Machine-learning estimates, not calculations

We ran surrogate HSE06 hybrid DFT on a pair made of interstitial Mn and interstitial Ni (Mnᵢ–Niᵢ) in diamond cubic elemental silicon in Fd-3m, no. 227 and found that its pair binding energy (positive = bound) for (Mnᵢ–Niᵢ)•• from Mnᵢ•• + Niᵢ× is 0.22 eV. We ran ML-HSE06 hybrid DFT on a pair made of Sc at the Hf position and Si at the Hf position (ScHf–SiHf) in monoclinic hafnium(IV) oxide in P2₁/c, no. 14 and found that its pair binding energy (positive = bound) for E_F at midgap is 0.25 eV. When a pair made of Mg at the Si position and Sb at the C position (MgSi–SbC) in 4H-carborundum is calculated with ML-predicted HSE06 hybrid DFT, the pair binding energy (positive = bound) for (Mg_Si–Sb_C)× from Mg_Si′ + Sb_C• is 1.66 eV. We ran ML-HSE06 hybrid DFT on a pair made of Ge at the Mo position and Zn at the Mo position (GeMo–ZnMo) in molybdenite (moly disulfide) in P6₃/mmc, no. 194 and found that its pair binding energy (positive = bound) for (Ge_Mo–Zn_Mo)× from Ge_Mo× + Zn_Mo× is 0.38 eV. When a pair made of Se at the O position and interstitial H (Se_O–Hᵢ) in β-gallium sesquioxide is calculated with surrogate HSE06 hybrid DFT, the pair binding energy (positive = bound) for (Se_O–Hᵢ)• from Se_O× + Hᵢ• is 0.04 eV. When O on N's site next to Ta on Al's site in wurtzite AlN in P63mc is calculated with estimated HSE06 hybrid DFT, the pair binding energy (positive = bound) for E_F at the VBM is -1.51 eV. We ran ML-estimated HSE06 hybrid DFT on a pair made of As at the O position and Hf at the Zr position (AsO–HfZr) in monoclinic zirconium(IV) oxide in P2₁/c, no. 14 and found that its pair binding energy (positive = bound) for (As_O–Hf_Zr)••••• from As_O••••• + Hf_Zr× is 0.12 eV.